Surrogate-model predictions

- BaHCl(101) (P4/nmm) deposited on BaTiO₃(210) (P4mm): ML-predicted r2SCAN+rVV10 work of separation per unit area 1 J/m²